Crystal, Symmetry, Case, Method, Remark, Result
SrMg2N2(0001) deposited on Cu2ZnSnS4(100), -, -, ML-r²SCAN+rVV10 with HSE06 band edges, -, valence offset (film less substrate) 0.18 eV
La8Y3Fe4SbO22, Pmc21, -, ML-r²SCAN+U, -, hole mass 12.8 m_e
CoGaTaS5, P-1, (010) slab, ML-r²SCAN+rVV10, -, work function 5.70 eV
a-ZrO2 with a Zr3Ga metal gate, -, -, ML-r²SCAN, a learned potential made the glass, unrelaxed work of separation 3.79 J/m²
AgPuSn2Br8, Cm, -, ML-r²SCAN+rVV10, -, electron effective mass 22.6 m_e
PbCaPdO3, C2/m, "calcium–lead anti-site defect pair, charge: 0", ML-r²SCAN, -, energy to exchange two nearby atoms 0.21 eV
GaPSe4, I-4, -, ML-r²SCAN+rVV10, without LO-TO splitting, highest zone-center phonon 427 cm-1
Mg2B4C, Immm, (112) surface, ML-r²SCAN, -, work function 3.89 eV